Machine-learning estimates, not calculations

With ML-predicted r2SCAN+rVV10, we obtain for ErAs(100)/V8N(100) a W_sep of 3 J m⁻².